Approximate values: calculated results with some random noise added.

Approximate r2SCAN with HSE06 band edges predicts the hole barrier for Ta5Sb4 deposited on Si(111) (remark: this method failed its lab check) to be about 0.7 eV.
We consider VSi2 on α-Ga2O3(0001) (remark: this method failed its lab check), for which the approximate r2SCAN with HSE06 band edges hole barrier is about 5.00 eV.
For tetragonal Ta2Si(101) deposited on hexagonal MoTe2(0001) (remark: this method failed a lab check: a barrier's change between two metals on one substrate), we find the approximate r2SCAN+rVV10 with HSE06 band edges hole barrier to be about 0.86 eV.
At the approximate r2SCAN with HSE06 band edges level, the hole barrier for VSi2 on BP(001) (remark: this method failed a lab check: a barrier's change between two contacts on one III–V crystal; this method failed a lab check: a barrier's change between two nitrides or other such compounds on Si or Ge) is 1.2 eV.
With approximate r2SCAN+rVV10 with HSE06 band edges, the hole barrier for GaS monolayer on a graphite electrode (remark: this method failed a lab check: a barrier's change between two contacts, against spectra) is 2.4 eV.
The approximate r2SCAN+rVV10 with HSE06 band edges result for the hole barrier of cubic ZrRh3(111) deposited on monoclinic Y2Si2O7(110) (remark: this method failed a lab check: a barrier's change between two metals on one substrate) is about 4.22 eV.
